Estimates, from a fitted model

Table. ML-estimated melting point [K].
niobium nickel germanide (Nb4.8Ni0.2Ge3) | 2300
Ho26Pd8In9 | 1400
erbium cadmium germanide (Er2CdGe2) | 1700
CdLi | 790
GeSb | 720
Br16GeSe3 | 370
zirconium thallium platinum selenide (Zr2Tl12Pt3Se13) | 940
Cs3NdSb2I12 | 820